Estimates, from a fitted model

ML-estimated enthalpy of formation ΔH_f [eV per atom]:
CeGa is -0.65
Rb$_2$NaLaCl$_6$ [Fm$\bar{3}$m] is -2.4
Rb$_2$SnH$_6$ is -0.14
AlClH3NaO3 is -1.9
Au$_{10}$Ho$_7$ is -0.9
CuS$_3$ is -0.10
AgBi is 0.03
TeN is 0.66
CrCa$_3$Cd$_2$O$_8$ is -2.4
Rb$_3$Ag(MoO$_4$)$_2$ [P$\bar{3}$m1] is -1.9
SbAu$_2$ is -0.02
SrH$_2$O$_2$ is -2.0
P6O11 is -2.2
Br$_5$Cu$_2$HP is -0.44
SeK$_2$WO$_5$ [C2/c] is -1.9
K$_2$AuF$_5$ is -2.1
Gd$_6$HgGe$_3$I$_8$ is -1.3
AgSbO$_2$ is -1.0
Mo$_3$B$_4$ is -0.51
Zr$_6$Ge$_7$ is -0.9
CaSn$_2$ is -0.51
Ti5MnGeMoC6 is -0.70
K3TaBr8 is -1.6
Mg$_2$Co$_3$ is -0.05
Ca$_7$Ag$_4$Sn$_{13}$ is -0.50
As$_2$WO$_8$ is -1.6
Yb$_3$Ce$_3$Ag$_3$Sn is -0.39
CaTa$_2$O$_4$ is -2.9
TeN$_2$ is 0.69
Rb$_2$Hf$_3$PdN$_3$F$_9$ is -2.8
SrMo$_3$O$_{10}$ is -2.2
SiAu$_2$ is -0.05